Properties predicted by machine learning (not first-principles results).

Calculations on BCrMnSc (F-43m) with ML-DFT (r2SCAN) yield a reflectance (633 nm) of 49.7 %.
Calculations on Er$_{6}$NP$_{2}$S$_{3}$ (C2/m) with ML-DFT (r2SCAN) yield a sunlight absorbed by an opaque piece of 51.2 %.
With ML-r²SCAN+rVV10, we obtain for Rb2SnAs2S6 (P-3) a predicted least direct gap slope with log volume of -2.23 eV.
With ML-DFT (r2SCAN), we obtain for AlMgSi$_{2}$Sr (I-4m2) a cohesive energy of 3.60 eV/atom.
With ML-r²SCAN+rVV10 with HSE06 band edges, we obtain for hexagonal CdSe(10-10) with a RuGe(100) overlayer, lattice match 2 a conduction offset (film less substrate) of 0.10 eV.
With ML-DFT (r2SCAN), we obtain for AlCrPt$_{6}$ (P4/mmm) an interband ε2 (1 eV) of 40.9.
With ML-r²SCAN shifted to the HSE06 gap, we obtain for IrO$_{9}$P$_{3}$ (P2$_{1}$/c) a birefringence at long wavelengths of 0.033.
Calculations on YSe (P63/mmc) with ML-DFT (r2SCAN) yield a sunlight absorbed by an opaque piece of 43.9 %.
With ML-r²SCAN with spin–orbit coupling, we obtain for C11H11FP2OS (P-1) a r2SCAN gap with the coupling of 3.44 eV.
Calculations on Ce$_{12}$CoO$_{5}$P$_{6}$ (P-1) with ML-r²SCAN+rVV10 yield a size of the spin polarisation at Fermi level of 18.8 %.
Calculations on C$_{6}$H$_{8}$ZnN$_{10}$O$_{2}$ (Fdd2) with ML-r²SCAN+rVV10 yield a hole density of states mass of 13.6 m_e.
With ML-DFT (r2SCAN), we obtain for BeCu$_{15}$Ir$_{3}$Rh$_{3}$Sc$_{3}$Ta$_{3}$ (Pmmm) a longitudinal sound speed of 4.96 km/s.
Calculations on La5Pt6 (Cmmm) with ML-DFT (r2SCAN) yield a Young's modulus of 60 GPa.
With ML-DFT (r2SCAN), we obtain for Ti3CoN (Cmcm) a volume of 12.6 Å³/atom.
Calculations on Al$_{2}$CaIn$_{2}$ (P4/nmm) with ML-DFT (r2SCAN) yield a density of 4.43 g/cm³.
With ML-r²SCAN+rVV10 shifted to the HSE06 gap, we obtain for C$_{16}$H$_{10}$BrFO (P-1) an onset of direct absorption at 1 per μm of 3.28 eV.
Calculations on ScGaBr4F2 (Cm) with ML-r²SCAN+rVV10 yield a magnetic moment of 0.000 μB/atom.
Calculations on AgHfMn (Cmcm) with ML-DFT (r2SCAN) yield a lowest plasma frequency of 2.42 eV.
Calculations on Hf6InSn (P4/mmm) with ML-DFT (r2SCAN) yield a colour CIELAB (L*) of 79.2.
Calculations on F$_{6}$K$_{2}$NiPb (Fm-3m) with ML-r²SCAN shifted to the HSE06 gap yield an onset of direct absorption at 1 per μm of 5.66 eV.
With ML-DFT (r2SCAN), we obtain for Na2GaAlO4 (P2/m) a bulk over shear modulus of 1.54.
Calculations on FeSiTiV (F-43m) with ML-DFT (r2SCAN) yield a permittivity at 633 nm (ε1) of 19.1.
With ML-DFT (r2SCAN), we obtain for Ge$_{2}$La$_{3}$Zn$_{4}$ (C2/m) a reflectance (450 nm) of 46.0 %.
With ML-DFT (r2SCAN), we obtain for NdNi2B2 (I4/mmm) an interband ε2 (2 eV) of 13.7.